{"formula": "CH5PO3N2", "sg": "P-1", "case": "(-112) surface plane", "xc": "ML-r2SCAN+rVV10", "ionization potential [eV]": 6.7}